Estimated by a model fitted to DFT

We ran ML-predicted HSE06 on Te on O's site next to interstitial Be in bixbyite In2O3 (remark: shallow levels aren't counted) and found that its +8/+6 level relative to the VBM is 0.23 eV.
When a complex of N at an interstitial site and In on the Si sublattice at nearest-neighbour separation in diamond cubic Si (Fd-3m) is calculated with surrogate HSE06 (remark: shallow levels aren't counted), the (0/-1) level measured from the valence band maximum is 1.12 eV.
We ran ML-predicted HSE06 on a vacant O site immediately neighbouring a single Fe atom replacing Hf in monoclinic HfO2 and found that its E_B (neutral) is 5.05 eV.
When a single P atom replacing C adjacent to Zn at a site normally held by Si in 4H-SiC is calculated with surrogate HSE06 (remark: shallow levels aren't counted), the 0/-1 ionization level above the VBM is 0.67 eV.
We ran ML-estimated HSE06 on a single Be atom replacing Al adjacent to C at a site normally held by Al in α-Al2O3 (remark: shallow levels aren't counted) and found that its +2/+1 charge-state transition energy above the VBM is 0.84 eV.
We ran estimated HSE06 on a single Al atom replacing Ge next to interstitial C in alpha-quartz GeO2 and found that its binding energy (attraction positive) for Al_Ge(0) + C_i(+2) → Al_Ge–C_i(+2) is 1.29 eV.
When the Sb_Zr-Te_O pair in HfZrO4 (Pc) (an ordered alloy) is calculated with estimated HSE06, the complex binding energy for total charge -1 is 0.73 eV.
When a W atom occupying a Ga site beside Ge replacing a Ga atom in wurtzite GaN is calculated with ML-HSE06 (remark: shallow levels aren't counted), the transition level for +1/0 relative to the VBM is 3.18 eV.
We ran ML-predicted HSE06 on Be on Si's site next to a vacancy of Hf in zircon-type HfSiO4 and found that its binding energy (positive if they attract) (Fermi level at mid-gap) is -2.21 eV.
When one P atom in place of a host O atom directly beside an interstitial Na atom in wurtzite BeO is calculated with ML-predicted HSE06, the fixed-charge binding energy (q = +4) is -1.21 eV.
We ran surrogate HSE06 on In in place of one Al atom next to an extra, interstitial C atom in wurtzite AlN (P63mc) and found that its charge-neutral pair binding energy is 0.11 eV.
When Si occupying one B site adjacent to interstitial Li in bulk hexagonal BN is calculated with surrogate HSE06, the energy lowering upon pairing, Si_B(-1) + Li_i(+1) → Si_B–Li_i(0) is 2.17 eV.
We ran estimated HSE06 on fluorine in place of one phosphorus atom beside fluorine in place of one phosphorus atom in zinc-blende InP and found that its binding energy (attraction positive) for F_P(+1) + F_P(+1) → F_P–F_P(+2) is 1.07 eV.
When the first-neighbour pair formed by an interstitial Li atom and substitutional Ge on the Al site in rhombohedral LaAlO3 is calculated with ML-predicted HSE06, the energy released by the reaction Ge_Al(0) + Li_i(+1) → Ge_Al–Li_i(+1) is 0.11 eV.
We ran surrogate r2SCAN on interstitially diffusing Fe in the +1 charge state in Ga2O3 (C2/m) (β-phase) and found that its kinetic barrier to long-range diffusion is 0.17 eV.
When Ti migration by the interstitial mechanism in ZnO (P63mc) (wurtzite, charge +4) is calculated with surrogate r2SCAN, the long-range migration barrier is 1.4 eV.